Estimates for ideal, clean interfaces

Crystal; Theory; Remark; W_sep [J/m^2]
Cmcm TiSi2(010) on Fd-3m Si(100); ML-estimated r2SCAN+rVV10; this method failed a lab check: work of separation; 2.3
film of Zr5Al3C(10-10) (P63/mcm) on Ca3WO6(010) (P21/c); ML-estimated r2SCAN+rVV10; this method failed a lab check: work of separation; 2.2